{"formula": "CeMnSbS", "sg": "P4/nmm", "xc": "ML-r2SCAN", "electron mass (in the ab plane) [m_e]": 1.62}
{"formula": "As1 Ca1 Sc1 Se1", "sg": "No. 160", "xc": "ML-r²SCAN+rVV10", "electron mass (in the ab plane) [m_e]": 0.36}
{"formula": "Be1 Ce3 S7 Sb1", "sg": "No. 173", "xc": "ML-r2SCAN", "electron mass (in the ab plane) [m_e]": 16.7}
{"formula": "KNiAs", "sg": "P63mc", "xc": "ML-r²SCAN+rVV10", "electron mass (in the ab plane) [m_e]": 0.85}
{"formula": "Cs1 Er1 Se2", "sg": "No. 186", "xc": "ML-r²SCAN+rVV10", "electron mass (in the ab plane) [m_e]": 0.44}
{"formula": "Mg2CdAs2", "sg": "P3m1", "xc": "ML-r2SCAN", "electron mass (in the ab plane) [m_e]": 0.167}
{"formula": "SrGa2O(BO3)2", "sg": "R32", "xc": "ML-r2SCAN", "electron mass (in the ab plane) [m_e]": 0.53}
{"formula": "B2 Mg1 Ni1 O6", "sg": "No. 148", "xc": "ML-r²SCAN+U", "electron mass (in the ab plane) [m_e]": 5.0}
{"formula": "Ag1 Nd3 Se7 Sn1", "sg": "No. 173", "xc": "ML-r²SCAN+rVV10", "electron mass (in the ab plane) [m_e]": 1.20}
{"formula": "F6 Fe1 Li1 Na1", "sg": "No. 102", "xc": "ML-r²SCAN+U", "electron mass (in the ab plane) [m_e]": 17.5}
{"formula": "Br6 Cl6 Cu1 Rb2 Ta1", "sg": "No. 148", "xc": "ML-r²SCAN+rVV10", "electron mass (in the ab plane) [m_e]": 2.11}
{"formula": "Ta3SeBr6F", "sg": "P3m1", "xc": "ML-r²SCAN+rVV10", "electron mass (in the ab plane) [m_e]": 6.4}